Surrogate-model predictions

## cubic BN, interstitial B next to interstitial Cu
ML-predicted HSE06 results
binding energy associated with B_i(+1) + Cu_i(+2) → B_i–Cu_i(+3): -1.15 eV

## AlAs (F-43m), Si_As–V_As complex [+2], zinc-blende
estimated r2SCAN results
energy barrier for diffusion (excluding formation): 2.27 eV

## SiGe, ordered as zinc blende (the real alloy is random), tin substituting for germanium next to strontium at a germanium site
estimated HSE06 results
pair binding energy at total charge 0: 0.24 eV

## monoclinic Ga2O3, Ba_Ga-O_Ga complex
estimated HSE06 results
Fermi-level-dependent binding energy at mid-gap: 1.88 eV

## wurtzite GaN, nearest-neighbour configuration of Li on the Ga sublattice and substitutional Ti on the Ga site
ML-predicted HSE06 results
binding energy (positive if they attract) (Fermi level at mid-gap): 1.26 eV

## monoclinic HfO2, F on O's site next to interstitial Cr
ML-predicted HSE06 results
remark: shallow levels aren't counted
transition level for 0/-1 relative to the VBM: 5.03 eV

## 4H-SiC, Sb_C-Sb_C complex
ML-HSE06 results
pair binding energy for a Fermi level at the conduction band's bottom: -0.56 eV

## zinc-blende GaAs, Re on the Ga sublattice directly beside substitutional Cl on the As site
ML-predicted HSE06 results
binding energy of the pair in charge state 0: 0.99 eV

## HfZrO4 (Pc), Mg_Hf-O_Hf complex, an ordered alloy
ML-predicted HSE06 results
remark: shallow levels aren't counted
distance of the -3/-4 level below the conduction band: 2.09 eV

## wurtzite AlN, complex of silver on the aluminum site and a hydrogen atom at an interstitial site
estimated HSE06 results
remark: shallow levels aren't counted
energy of the +1/0 transition above the valence band top: 0.49 eV

## 2H-MoS2, Al at a Mo site next to Ca replacing a Mo atom
ML-HSE06 results
association energy for Al_Mo(-1) + Ca_Mo(-1) → Al_Mo–Ca_Mo(-2): 0.69 eV

## β-Si3N4, Be_Si-K_i complex
estimated HSE06 results
binding energy (positive if they attract) (Be_Si(0) + K_i(+1) → Be_Si–K_i(+1)): 0.98 eV

## α-quartz SiO2, substitutional lutetium on the silicon sublattice beside gallium substituting for silicon
ML-estimated HSE06 results
complex binding energy for total charge -1: 0.57 eV

## bulk 2H-WSe2, Cr_i with charge +1
ML-estimated r2SCAN results
activation energy for migration: 1.05 eV

## diamond cubic Si, Se at a site normally held by Si and an extra F atom between lattice sites on neighbouring sites
surrogate HSE06 results
remark: shallow levels aren't counted
position of the +1/0 level above the VBM: 1.11 eV

## α-quartz GeO2 (P3121), Ti replacing a Ge atom beside an Ag atom occupying a Ge site
ML-predicted HSE06 results
binding energy of the pair in charge state -3: 0.23 eV

## cubic BAs (F-43m), V_As-O_i complex
ML-predicted HSE06 results
binding energy associated with v_As(0) + O_i(0) → v_As–O_i(0): 2.63 eV

## zinc-blende GaP, F on P's site next to Hf on Ga's site
ML-HSE06 results
charge-neutral pair binding energy: 1.53 eV

## corundum (Al2O3), Cu at a site normally held by Al next to an interstitial O atom
estimated HSE06 results
binding energy evaluated at the valence band's top: 0.31 eV

## GaSb (F-43m), Ga-site Si with an adjacent Ga vacancy in the -2 charge state, zinc-blende
ML-HSE06 results
long-range migration barrier: 1.95 eV

## orthorhombic YF3, W atom at an interstitial site [+3]
surrogate r2SCAN results
migration barrier: 2.01 eV

## B4 ZnO, N-on-O substitution adjacent to one F atom in place of a host O atom
ML-estimated HSE06 results
pair binding energy at total charge +1: 0.09 eV

## hexagonal La2O3, nearest-neighbour pair of one Si atom in place of a host La atom and N on the O sublattice
ML-HSE06 results
energy lowering upon pairing, N_O(-1) + Si_La(+1) → N_O–Si_La(0): 0.58 eV

## rock-salt MgO, complex of Ge substituting for Mg and a Ti_Mg substitution
ML-estimated HSE06 results
fixed-charge binding energy for Ge_Mg(0) + Ti_Mg(+1) → Ge_Mg–Ti_Mg(+1): 0.35 eV

## WS2, In atom at an interstitial site in charge state +1, bulk 2H
surrogate r2SCAN results
energy barrier for diffusion (excluding formation): 1.32 eV

## ZnS (F-43m), interstitial Pd atom in charge state +2, zinc-blende
surrogate r2SCAN results
migration enthalpy: 0.77 eV

## germanium, vacancy on the Ge sublattice directly beside an extra N atom between lattice sites
ML-HSE06 results
pair binding energy (v_Ge(-1) + N_i(+1) → v_Ge–N_i(0)): 2.21 eV

## InGaZnO4 (P2/m), Cd-on-Ga substitution next to one Li atom in place of a host In atom, an ordered alloy
ML-estimated HSE06 results
fixed-charge binding energy for Cd_Ga(-1) + Li_In(-2) → Cd_Ga–Li_In(-3): -0.61 eV

## ZrO2, Sb(i) carrying total charge +3, tetragonal
ML-estimated r2SCAN results
kinetic barrier to long-range diffusion: 1.86 eV